Estimates, from a fitted model

For each compound: ML-estimated volume per atom [Å³]; ML-estimated thermal conductivity [W m⁻¹ K⁻¹]; ML-estimated Young's modulus E [GPa]; ML-estimated Debye characteristic temperature [kelvins]
RbCs2GdV2O8 = 19.02, 1.45, 55, 260
Al8Cd12Ge17S58 = 22.7, 1.10, 53, 270
Rb2LaGaSi4Se12 = 28.2, 0.59, 32.5, 190
Mn5SiGa = 13.23, 6.8, 190, 440
P2_1/c SrScAsO4F2 = 13.41, 2.29, 105, 420
Ho7In6S23 = 21.7, 1.23, 79, 270
C8H7ISe2Ru = 14.19, 2.20, 15.7, 190
MgP2 = 22.4, 7.2, 68, 410
Ba10Al3As7 = 33.9, 0.81, 47.7, 190
NaCd2Sn2Sb3 = 28.7, 0.98, 36.8, 160
Pbca CrSSb = 20.3, 3.84, 88, 290
P2_1/c CsGa3H2O5F2 = 12.95, 2.33, 77, 340
P-3c1 Na2TiSi3O9 = 11.99, 2.83, 125, 600
Cd0.16Ca1.84Ce3CF3 = 21.7, 1.78, 77, 280
Pm-3m TlY3 = 28.8, 7.1, 71, 210
EuLu2S4 = 23.2, 1.64, 92, 260
R-3 Br0.2AuOCl0.8 = 19.41, 2.37, 43.2, 170
NaLaTiP2H4Se7 = 21.4, 0.77, 32.0, 210
NaTa0.9Nb0.1O3 = 12.09, 2.80, 218, 500
Ti0.836Nb0.0912Ta0.1368In0.936 = 19.16, 8.5, 152, 310
IrCu = 13.05, 49.8, 255, 340
K2P8S3Br2 = 25.7, 1.52, 24.4, 210
AgCu3Sn2Zr6 = 19.25, 11.5, 132, 290
BaCaAg6SeO8 = 15.63, 0.69, 56, 230
BaCdGeS4 = 26.2, 1.09, 45.2, 230
Hf12H2O25 = 11.24, 3.35, 258, 460
LaRu2Ti2 = 18.82, 19.2, 110, 260
Y2Al17 = 18.14, 39.0, 111, 450
H2MnSc4Ge2 = 15.26, 2.88, 159, 450
Pb5Br6 = 32.9, 2.04, 22.0, 110
C4H8SI2 = 14.13, 1.82, 10.8, 170
Li2Fe3O7 = 9.89, 4.71, 118, 510